Rough figures, taken from calculations and perturbed at random

A complex of O-site F and O-site N in ZrSiO$_4$ [#141] was studied in approximate HSE06 hybrid DFT (remark: F_O–N_O(+5) may not be converged; the host may rearrange around F_O–N_O(+5)), where its transition level above valence band (+5/+2) equals 1.01 eV.
Within approximate HSE06 hybrid DFT, a complex of an O monovacancy and interstitial H in antiferrodistortive SrTiO$_3$ (remark: sensitive to the host's soft mode; the perfect host can distort, which the reference lacks; the atom fills the vacancy) is found to have a binding energy (positive if they attract) (between neutral defects) of 2.04 eV.
Within approximate r2SCAN meta-GGA, K diffusing interstitially in α-quartz GeO$_2$ [#152] (q=+1) is found to have a migration barrier (along [0 0 1]) of 0.2 eV.
Within approximate r2SCAN meta-GGA, C diffusing interstitially in GaP (q=+2) is found to have a migration barrier (in all three dimensions) of 1.11 eV.
Within approximate HSE06 hybrid DFT, a complex of O-site F and an O-on-N antisite defect in sinoite (Si$_2$N$_2$O) is found to have a binding energy (positive if they attract) (F_O(-1) + O_N(+1) → F_O–O_N(0)) of 1.89 eV.
Within approximate HSE06 hybrid DFT, In on Ge's site next to In on Ge's site in diamond-cubic Ge [Fd-3m] is found to have a binding energy (positive if they attract) (Fermi level at the conduction band's bottom) of -0.62 eV.
Within approximate HSE06 hybrid DFT, a complex of O-site F and a Si monovacancy in hafnon (HfSiO$_4$) (remark: F_O–v_Si(+1) can rearrange into a lower defect; the host may rearrange around F_O–v_Si(+1); the host may rearrange around F_O–v_Si(0); F_O–v_Si can rearrange into a lower defect) is found to have a transition level above valence band (+1/0) of 2.45 eV.
Within approximate r2SCAN meta-GGA, B diffusing interstitially in cuprite Cu$_2$O [#224] (q=+1) (remark: The r2SCAN search in the smaller supercell gave a path whose top lies 0.4 eV above this path's highest saddle in that same cell; At the lowest form or the saddle a carrier is only weakly bound, and spreads over much of the supercell; The lowest form's or the saddle's largest moves, in the smaller cell and then in HSE06, add up to over 0.8 Å, so HSE06's value is less sure) is found to have a migration barrier (in all three dimensions) of 1.3 eV.
Within approximate HSE06 hybrid DFT, Mg on Si's site next to N on O's site in alpha-quartz SiO2 [P3221] (remark: Mg_Si–N_O can rearrange into a lower defect; the host may rearrange around Mg_Si(0)) is found to have a binding energy (positive if they attract) (Mg_Si(0) + N_O(+1) → Mg_Si–N_O(+1)) of 3.98 eV.
A complex of O-site S and Hf-site Ta in monoclinic HfO$_2$ [#14] was studied in approximate HSE06 hybrid DFT (remark: a level of S_O–Ta_Hf may be missing), where its transition level above valence band (0/-1) equals 4.91 eV.
Within approximate HSE06 hybrid DFT, a complex of a substitutional Ge impurity and a substitutional Zn impurity in Si is found to have a binding energy (positive if they attract) (Ge_Si(0) + Zn_Si(-2) → Ge_Si–Zn_Si(-2)) of 0.07 eV.
Na migration by the interstitial mechanism in BAs [F-43m] (zinc-blende, charge +1) was studied in approximate HSE06 hybrid DFT, where its migration barrier (in all three dimensions) equals 1.91 eV.
A complex of Ga-site Al and N-site As in GaN was studied in approximate HSE06 hybrid DFT, where its binding energy (positive if they attract) (Al_Ga(0) + As_N(+1) + h⁺ → Al_Ga–As_N(+2)) equals -0.05 eV.
S on O's site next to interstitial O in β-Ga2O3 [C2/m] was studied in approximate HSE06 hybrid DFT, where its transition level above valence band (0/-2) equals 4.48 eV.
A complex of Mg-site Sc and Mg-site Ti in MgO was studied in approximate HSE06 hybrid DFT, where its binding energy (positive if they attract) (Sc_Mg(0) + Ti_Mg(0) → Sc_Mg–Ti_Mg(0)) equals 0.73 eV.
A complex of B-site Mg and interstitial H in hexagonal BN was studied in approximate HSE06 hybrid DFT, where its binding energy (positive if they attract) (Mg_B(0) + H_i(+1) → Mg_B–H_i(+1)) equals 2.3 eV.